Neural-network predictions for real and hypothetical materials:

[ML-r²SCAN+rVV10] monolayer Sb2Te3 on NbSe2: ideal work of separation (unrelaxed) = 0.3 J m-2
[ML-r²SCAN+rVV10] SnSe monolayer/Y (0001): ideal work of separation (unrelaxed) = 3.9 J m-2
[ML-r²SCAN+rVV10] BiOCl monolayer/Tl (0001): ideal work of separation (unrelaxed) = 0.3 J m-2
[ML-r²SCAN+rVV10] MoSe2 monolayer/MoSi2 (110): ideal work of separation (unrelaxed) = 0.8 J m-2